Calculated results with some random noise added

We ran approximate DFT-HSE06 on the (Ba(Hf)–S(O)) defect complex in monoclinic hafnium oxide and found that its pairing energy (energy released on pairing) for Ba(Hf)′′ + S(O)•• -> (Ba(Hf)–S(O))× is 2.29 eV.
We ran approximate DFT-r2SCAN on Cl migration by the vacancy mechanism in SnO2 in P42/mnm (rutile, on O's site, paired with a vacancy of O, charge +1) (remark: The lowest form has the vacancy as far from the guest as the definition allows, so they may repel, and be kept together only by the definition) and found that its migration barrier height along [0 0 1] is 4.14 eV.
When the (C(As)–In(Ga)) defect complex in gallium arsenide is calculated with approximate DFT-HSE06, the pairing energy (energy released on pairing) for Fermi energy at mid-gap is 0.21 eV.
When Sn on In's site next to interstitial O in InGaZnO4 in P2/m (an ordered alloy) is calculated with approximate DFT-HSE06, the pairing energy (energy released on pairing) for Sn(In)• + O(i)× -> (Sn(In)–O(i))• is -0.38 eV.